Compound, Symmetry, Functional, Mean linear thermal expansion at 300 K by r2SCAN [10⁻⁶/K]
MnIr, P4/nmm, "ML-r2SCAN, quasi-harmonic to first order", 9.2
CaAgPO4, Cmcm, "ML-r2SCAN, quasi-harmonic to first order", 12.2